Estimates, from a fitted model

For each compound: ML-estimated band gap [eV]; ML-estimated static dielectric constant; ML-estimated thermal conductivity [W/(m K)]; ML-estimated Debye temperature [K]
Ag₁₇K₇P₄S₂₂ is 2.3 9.6 0.30 180
HgO₀.₁S₀.₉ is 1.7 17.8 0.61 130
Li₂MgH₄ is 5.0 10.6 6.2 740
CeIn₀.₉₈Al₀.₀₂S₃ is 1.3 20.1 1.0 270
Yb₀.₉Tm₀.₁NbO₄ is 4.8 19.8 3.1 450
CrHg2AgS5.1Se0.9 is 1.3 14.5 0.53 180
KCo2SbBr2O3 is 3.0 7.6 2.0 200
Sn₃Ag₆Zn₃Se₄S₈ is 1.7 9.6 0.62 210
AgSb₅S₈ is 1.5 61 0.9 200
AgIn(Se₂O₅)₂ (space group #133) is 3.6 11.4 1.4 250
AgGa₀.₂₅In₀.₇₅S₂ is 2.1 9.1 0.8 220
Sm2Ti2Se5S2 is 0.35 33.6 0.8 250
Cr₀.₈CuO₂Y₀.₂ is 2.9 10.6 3.1 430
Zn₂.₁₉Cd₀.₈₁P₂ is 1.1 21.4 2.1 290
Ga₁.₂Cu₀.₅₇Se₂.₄₃ is 1.4 10.7 2.9 240
CuGa₀.₅₂Cr₀.₄₈O₂ is 2.9 9.5 4.2 460